Formula & Symmetry & Case & Method & Remark & Result \\
\hline
glassy Si$_{0.54}$B$_{0.27}$Al$_{0.12}$La$_{0.07}$O$_{1.35}$N$_{0.28}$ & - & - & ML-DFT (r2SCAN) & a learned potential made the glass & ε$_{s}$ 6.05 \\
RhSnIrO$_{6}$ & P4$_{2}$nm, #102 & - & ML-DFT (r2SCAN) & - & ω$_{p}$ 0.66 eV \\
LiSrMgGaS$_{4}$ & I-4, #82 & at 300 kelvin & ML-DFT (r2SCAN) & - & isotope-pure lattice thermal conductivity (LTC) 2.85 W/mK \\
Li$_{2}$TiS$_{3}$ & P-1, #2 & - & ML-DFT (r2SCAN) & - & estimated band gap E$_{g}$ 1.07 eV \\